Estimated by a model fitted to DFT

When P63/mmc Ru(0001) on P4132 Nb3Al2C(110) is calculated with ML-predicted r²SCAN+rVV10, the W$_{sep}$ is 4.5 J/m².
We ran ML-predicted r²SCAN+rVV10 on a Sc$_{3}$InN(100)/Y$_{2}$BiO$_{2}$(001) junction and found that its W$_{sep}$ is 2.2 J/m².
We ran ML-predicted r²SCAN+rVV10 on the Ag(111)–SrMoO$_{3}$(110) interface (remark: this method has passed no lab check, and failed one on pairs that react) and found that its W$_{sep}$ is 1 J/m².
When a CoB(001)/monoclinic BiVO$_{4}$(110) junction is calculated with ML-predicted r²SCAN+rVV10 (remark: this method failed a lab check: work of separation), the W$_{sep}$ is 1.5 J/m².
When the Ca(001)–Zr-ended ZrB$_{2}$(0001) interface is calculated with ML-predicted r²SCAN+rVV10 (remark: this method has passed no lab check, and failed one on pairs that react), the W$_{sep}$ is 2 J/m².
We ran ML-predicted r²SCAN+rVV10 on the Zn(0001)–diamond-structured C(110) interface (remark: this method failed its lab check) and found that its W$_{sep}$ is 2.5 J/m².
We ran ML-predicted r²SCAN+rVV10 on Pmmn Cu3Al(001) on I4/mcm TiSb2(101) and found that its W$_{sep}$ is 2 J/m².
When a RuAl(110)/PbClF(001) junction is calculated with ML-predicted r²SCAN+rVV10 (remark: this method failed a lab check: work of separation), the W$_{sep}$ is 0.8 J/m².
We ran ML-predicted r²SCAN+rVV10 on a Re(0001)/Ba$_{2}$MgWO$_{6}$(111) junction (remark: this method failed a lab check: work of separation) and found that its W$_{sep}$ is 1.6 J/m².
When an YSe(100)/MnAs(10$\bar{1}$0) junction is calculated with ML-predicted r²SCAN+rVV10, the W$_{sep}$ is 1.2 J/m².
We ran ML-predicted r²SCAN+rVV10 on a Cr$_{5}$B$_{3}$(001)/YB$_{2}$(11$\bar{2}$0) junction and found that its W$_{sep}$ is 4.6 J/m².
We ran ML-predicted r²SCAN+rVV10 on the Li(110)–bixbyite-structured In$_{2}$O$_{3}$(110) interface (remark: this method failed a lab check: a work of adhesion's change between two substrates) and found that its W$_{sep}$ is 2.7 J/m².
We ran ML-predicted r²SCAN+rVV10 on a Hf(10$\bar{1}$0)/KO(110) junction (remark: this method failed a lab check: work of separation) and found that its W$_{sep}$ is 4.6 J/m².
We ran ML-predicted r²SCAN+rVV10 on an Ag(100)/CuSe$_{2}$(101) junction and found that its W$_{sep}$ is 1.3 J/m².
When P63/mmc AlTi4N3(0001) on P21/c Ba2Bi2O5(100) is calculated with ML-predicted r²SCAN+rVV10 (remark: this method failed a lab check: work of separation), the W$_{sep}$ is 2.5 J/m².
When an AuZn(111)/BaF$_{2}$(111) junction is calculated with ML-predicted r²SCAN+rVV10 (remark: this method failed a lab check: work of separation), the W$_{sep}$ is 0.9 J/m².